Approximate values from a learned model for materials that may not exist (not first-principles results):

At the ML-r2SCAN+rVV10 level, the WSi-terminated W5Si3(110) (W5Si3 structure)/Ir(001) interface (remark: this method failed a lab check) shows a W_sep of 5.94 J/m^2.
At the ML-r²SCAN level, yttrium orthoarsenate (YAsO4) [I41/a, no. 88] shows an E_form of -2.62 eV/atom.
At the ML-r2SCAN+rVV10 with HSE06 band edges level, Cu3TaTe4(100) deposited on Mg2Si(111) shows a ΔEv (film relative to the substrate) of -1.17 eV.
According to ML-r2SCAN+rVV10, B20H14N4O4 [P-1, no. 2] has a hole effective mass of 7.0 m_0.
According to ML-r²SCAN, neodymia (Nd2O3) [Pbcn, no. 60] has an ε∞ (r2SCAN) of 4.29.
At the ML-r2SCAN+rVV10 level, InGeTe glass (atomic ratio In:Ge:Te = 21:49:30) (remark: a learned potential made the glass) shows an energy of formation of 0.00 eV/atom.
At the ML-r²SCAN level, LiZnCdIBr4 [P-43n, no. 218] shows a compression modulus of 11.5 GPa.
According to ML-r2SCAN+rVV10, V_Pd^0 in palladium tin selenide (PdSnSe2) [Pmn21, no. 31] (Pd-rich) has an E_f of 1.32 eV.
At the ML-r²SCAN level, amorphous B84P10Ba6 oxide (remark: a learned potential made the glass) shows a static dielectric constant of 4.55.
According to ML-HSE06, TiVAt6 [P63mc, no. 186] has an estimated bandgap of 1.58 eV.
At the ML-r2SCAN+rVV10 with HSE06 band edges level, RbF(100) deposited on Ag2SO4(011), lattice match 2 shows a ΔEv (film relative to the substrate) of -2.14 eV.
At the ML-r2SCAN and r2SCAN+rVV10 level, MgB2S4 [P42/m, no. 84] shows a static εr of 7.1.
According to ML-r2SCAN+rVV10, quasi-harmonic to first order, Si3As10Se12S5 [Cm, no. 8] has a r²SCAN orientation-averaged coefficient of linear thermal expansion at 300 K of 15.6 ×10⁻⁶ K⁻¹.
At the ML-r²SCAN level, the Hf-Sc-Ti-Ni compound HfSc2Ti9Ni12 [R-3m, no. 166] shows a compression modulus of 152 GPa.
According to ML-r2SCAN+rVV10, copper vanadium selenide (CuVSe2) [P21/c, no. 14] has an estimated bandgap of 0.09 eV.
According to ML-r²SCAN, Pt at infinite dilution in fcc palladium has a ΔH_sol (elemental solute reference) of -0.10 eV.
At the ML-r²SCAN level, lithium gold hafnium oxide (LiAu3Hf2O6) [C2/m, no. 12] shows a hole effective mass of 0.80 m_0.
According to ML-RPBE, the (111) facet of Ni-Pd compound NiPd3 [Pm-3m, no. 221] has a ΔE_S (RPBE) of -1.45 eV.
According to ML-r2SCAN+rVV10, the LaYBr4Cl2 (10-1) surface [P1, no. 1] has an ionization energy of 7.69 eV.
At the ML-r2SCAN+rVV10 level, SrZn2Co6GeSb2Se10 [R3m, no. 160] shows an estimated bandgap of 0.19 eV.
At the ML-r2SCAN+rVV10 level, CsGe2Nb8Te8 [P4/nmm, no. 129] shows a modulus of elasticity in shear of 18.0 GPa.
At the ML-HSE06 level, SrIr2O4 [Pnma] shows an E_form of -1.33 eV/atom.
According to ML-r2SCAN+D4, Ga2SiF6 [Pnnm, no. 58] has an estimated bandgap of 4.40 eV.
According to ML-r2SCAN+rVV10, K3BeAg6Bi3Cl20 [P2] has an electron effective mass m* of 1.34 m_0.
At the ML-r2SCAN+rVV10 level, Ra7LiNdPbS10 [Fm-3m, no. 225] shows an E_form of -2.08 eV/atom.
At the ML-r2SCAN with HSE06 band edges level, Ta_Hf in hafnium tantalum oxide (HfTa2O7) [Pa-3, no. 205] (at the allowed chemical potentials that minimize its formation energy) (remark: further charges may be stable) shows a ΔHf (EF = E_VBM + Eg/2) of -0.54 eV.
At the ML-r²SCAN level, the (001) surface of AgMoO2(AsO4) [Pnma] shows an ionization energy of 7.27 eV.
According to ML-r2SCAN+rVV10 with HSE06 band edges, Y_Cs in cesium gallium arsenide (CsGaAs2) [P-4m2, no. 115] (remark: further charges may be stable) has a trap level Et − Ev (0/1+) of 0.71 eV.
At the ML-r²SCAN level, Rh3PtAs4 [I4/mmm] shows an unscreened plasma frequency of 4.91 eV.
At the ML-r²SCAN level, the Sr-La-Mg compound Sr3LaMg3 [Cmmm, no. 65] shows an unscreened plasma frequency of 2.33 eV.
According to ML-r²SCAN, Ti at infinite dilution in fcc gold has a ΔH_sol (elemental solute reference) of -1.16 eV.
According to ML-r²SCAN, the Ag2BeGeSe4 (110) surface [I-4, no. 82] (from the bulk band edges) has an ionization energy of 5.84 eV.